Values estimated by a neural network for possibly hypothetical materials (not simulated directly):

| Compound | Space group | Method | Birefringence (λ = 589 nm) |
|---|---|---|---|
| monoclinic Ge2 Nb3 Np3 O16 | C2 | ML-r²SCAN shifted to the HSE06 gap | 0.26 |
| monoclinic C$_{9}$H$_{4}$Ge$_{3}$OTeTl | P2$_{1}$/c | ML-r²SCAN+rVV10 shifted to the HSE06 gap | 0.49 |
| monoclinic Al2 Fe1 Ge3 O13 Pb2 | P2$_{1}$/m | ML-r²SCAN+U shifted to the HSE06 gap | 0.035 |
| monoclinic Ba1 Fe4 O7 Sr1 | Cc | ML-r²SCAN+U shifted to the HSE06 gap | 0.128 |
| rhombohedral Br4 K6 O1 | R$\bar{3}$c | ML-r²SCAN+rVV10 shifted to the HSE06 gap | 0.0051 |
| orthorhombic Br3 H10 I2 Na5 S5 | Cmc2$_{1}$ | ML-r²SCAN+rVV10 shifted to the HSE06 gap | 0.059 |
| monoclinic Cl5 Rb3 Tl2 | C2/m | ML-r²SCAN+rVV10 shifted to the HSE06 gap | 0.0164 |
| BaGdAuO4 | I4mm | ML-r²SCAN shifted to the HSE06 gap | 0.34 |
| monoclinic Ba3 In2 P4 | C2/c | ML-r²SCAN shifted to the HSE06 gap | 0.28 |
| monoclinic In1 Li1 O5 S1 | C2/c | ML-r²SCAN shifted to the HSE06 gap | 0.029 |
| C21H24O8Se2 | P1 | ML-r²SCAN+rVV10 shifted to the HSE06 gap | 0.190 |
| orthorhombic Rb$_{2}$MoO$_{4}$ | Pnma | ML-r²SCAN+rVV10 shifted to the HSE06 gap | 0.0136 |
| monoclinic As3 Ca2 K1 O10 | C2/m | ML-r²SCAN shifted to the HSE06 gap | 0.028 |
| Cs3BaMn2F9 | P-3m1 | ML-r²SCAN shifted to the HSE06 gap | 0.0019 |
| monoclinic K1 Mg1 Sc1 Se3 | C2/c | ML-r²SCAN+rVV10 shifted to the HSE06 gap | 0.209 |
| CuRuF6 | R-3 | ML-r²SCAN shifted to the HSE06 gap | 0.61 |
| monoclinic Bi1 Cu1 Pb1 Te3 | P2$_{1}$/m | ML-r²SCAN+rVV10 shifted to the HSE06 gap | 0.97 |
| orthorhombic Cr1 O4 Ta1 | Pbcn | ML-r²SCAN+U shifted to the HSE06 gap | 0.082 |
| orthorhombic O7 Sr3 Ti2 | Fmm2 | ML-r²SCAN shifted to the HSE06 gap | 0.041 |
| monoclinic CsRbH$_{8}$C$_{2}$NCl$_{5}$ | P2$_{1}$/c | ML-r²SCAN+rVV10 shifted to the HSE06 gap | 0.0203 |
| monoclinic Ge2 La1 O6 Rb1 | C2/c | ML-r²SCAN shifted to the HSE06 gap | 0.040 |
| Tl2CsIrCl6 | I4/m | ML-r²SCAN+rVV10 shifted to the HSE06 gap | 0.0176 |
| monoclinic Br4 Cs1 O1 V1 | C2 | ML-r²SCAN+rVV10 shifted to the HSE06 gap | 0.82 |
| Ca2FeCrO6 | P1 | ML-r²SCAN+U shifted to the HSE06 gap | 0.79 |
| Ho(IO3)3 | P21/c | ML-r²SCAN shifted to the HSE06 gap | 0.118 |
| monoclinic Cd1 O8 P2 Sn1 | C2/m | ML-r²SCAN shifted to the HSE06 gap | 0.051 |
| orthorhombic At1 Br2 Na1 O2 | Cmcm | ML-r²SCAN shifted to the HSE06 gap with spin–orbit coupling | 0.78 |
| monoclinic C$_{6}$H$_{8}$ZnN$_{10}$S$_{2}$ | P2$_{1}$/c | ML-r²SCAN+rVV10 shifted to the HSE06 gap | 0.27 |
| monoclinic Be1 Cd2 Te3 | Cm | ML-r²SCAN+rVV10 shifted to the HSE06 gap | 0.070 |
| monoclinic C$_{14}$H$_{32}$B$_{2}$CoO$_{18}$ | P2$_{1}$ | ML-r²SCAN+rVV10 shifted to the HSE06 gap | 0.087 |
| monoclinic In1 Li1 Mo1 O5 | C2/c | ML-r²SCAN shifted to the HSE06 gap | 0.074 |
| monoclinic Ga2 Se5 | C2/c | ML-r²SCAN+rVV10 shifted to the HSE06 gap | 1.16 |